Estimated by a model fitted to DFT

- hexagonal Zr5Ge3(0001)/rhombohedral Bi2Se3(0001) interface: estimated r2SCAN+rVV10 (remark: this method failed a lab check: work of separation) interface separation energy 2.52 J/m²
- Mo(110) on MgB-ended MgB2(10−14) (aluminium diboride structure): estimated r2SCAN+rVV10 (remark: this method has passed no lab check, and failed one on pairs that react) work of interfacial separation per unit area 3.29 J/m²
- cubic HoTl(100)/tetragonal Mo5Si3(110) interface: estimated r2SCAN+rVV10 interface separation energy 3.52 J/m²
- Fm-3m Fe3Al(110) on I-43d Y2C3(110): estimated r2SCAN+rVV10 interface separation energy 2.39 J/m²